Surrogate-model predictions

formula	method	remark	work of separation [J/m²]
Ta-terminated TaN(0001) (tungsten carbide structure)/Na(110) interface	ML-r²SCAN+rVV10	this method has passed no lab check, and failed one on pairs that react	1.84
Pm-3m HfRu(110) on I4/mcm V5Si3(100)	ML-r²SCAN+rVV10	-	4.29
orthorhombic V3B4(001)/cubic Ca(100)	ML-r²SCAN+rVV10	-	1.69
C15 NdPt2(110)/tetragonal Pd4Se(110)	ML-r²SCAN+rVV10	-	3.51
tetragonal Y2BiO2(101)/monoclinic Hf2Te(001)	ML-r²SCAN+rVV10	-	1
C15 MgCu2(111)/CrB-type NiB(110)	ML-r²SCAN+rVV10	-	3.14
orthorhombic FeSe2(001)/antifluorite Li2O(111)	ML-r²SCAN+rVV10	-	0.4
cubic HoTl(110)/orthorhombic BaCO3(101)	ML-r²SCAN+rVV10	this method failed a lab check: work of separation	0.88
R-3m Sb(0001) on Fm-3m KCl(100)	ML-r²SCAN+rVV10	this method failed a lab check: work of separation	0.19
orthorhombic HfSi(210)/cubic PdCu3(100)	ML-r²SCAN+rVV10	-	3.54
P63/mmc Ta2AlC(0001) on P63/mmc Cd(0001)	ML-r²SCAN+rVV10	-	3.43
NbB(111) (CrB type)/Ag(001) interface	ML-r²SCAN+rVV10	this method has passed no lab check, and failed one on pairs that react	2.64